Estimated by a model fitted to DFT

formula	symmetry	system	method	migration barrier [eV]
rhombohedral LaAlO3	-	Ta_i migration, q=+5	estimated r2SCAN meta-GGA	3.81
3C-SiC	-	Ti_i migration, q=+2	estimated HSE06 hybrid DFT	2.66
AlAs	F-43m	N migration by the vacancy mechanism, zinc-blende, on As's site, paired with a vacancy of As, charge -1	ML-predicted HSE06 hybrid DFT	2.61
WC-type TaN	-	vacancy-mediated Ag diffusion on the N sublattice	ML-estimated r2SCAN meta-GGA	5.06
zircon-type ZrSiO4	-	vacancy-mediated I diffusion on the O sublattice, q=+1	ML-predicted HSE06 hybrid DFT	4.35
anatase TiO2	-	F_i migration, q=-1	surrogate r2SCAN meta-GGA	0.6
wurtzite AlN	-	vacancy-mediated Ba diffusion on the Al sublattice, q=-4	ML-r2SCAN meta-GGA	3.09
orthorhombic Si2N2O	-	Ga_i migration, q=+3	estimated HSE06 hybrid DFT	0.72
bixbyite Sc2O3	-	Zr_i migration, q=+4	ML-HSE06 hybrid DFT	2.32
rock-salt MgO	-	vacancy-mediated Cl diffusion on the O sublattice, q=-1	surrogate r2SCAN meta-GGA	4.96
rutile GeO2	-	vacancy-mediated Se diffusion on the O sublattice, q=+2	ML-r2SCAN meta-GGA	3.08
zinc-blende GaP	-	Br_i migration, q=-1	estimated r2SCAN meta-GGA	0.98
ZnS	F-43m	Ta migration by the vacancy mechanism, zinc-blende, on Zn's site, paired with a vacancy of Zn, charge -2	surrogate r2SCAN meta-GGA	1.59
Al2O3	R-3c	As migration by the interstitial mechanism, corundum, charge +1	ML-predicted r2SCAN meta-GGA	2.16
ZrO2	P42/nmc	Ni migration by the interstitial mechanism, tetragonal, charge +2	ML-r2SCAN meta-GGA	2.04
La2O3	P-3m1	Br migration by the vacancy mechanism, hexagonal, on O's site, paired with a vacancy of O, charge +3	ML-estimated HSE06 hybrid DFT	1.55
rock-salt TiN	-	vacancy-mediated Cr diffusion on the N sublattice	ML-estimated r2SCAN meta-GGA	3.69
rhombohedral LiTaO3	-	Al_i migration, q=+1	ML-estimated HSE06 hybrid DFT	1.44
SnO	P4/nmm	Br migration by the interstitial mechanism, tetragonal, charge +1	ML-estimated r2SCAN meta-GGA	0.77
garnet Y3Al5O12	-	W_i migration, q=+3	estimated HSE06 hybrid DFT	1.64
cuprite Cu2O	-	B_i migration, q=+3	ML-estimated r2SCAN meta-GGA	0.85
orthorhombic YF3	-	Pt_i migration, q=+2	estimated r2SCAN meta-GGA	1.86
polar orthorhombic HfO2	-	P_i migration, q=+3	surrogate r2SCAN meta-GGA	1.41
fcc Ni	-	vacancy-mediated Ba diffusion on the Ni sublattice	ML-r2SCAN meta-GGA	1.82